{"formula": "(SbH₄)₂PbRhTe₂F₃", "sg": "R3m", "xc": "ML-optB86b-vdW", "E_form [eV per atom]": -0.61}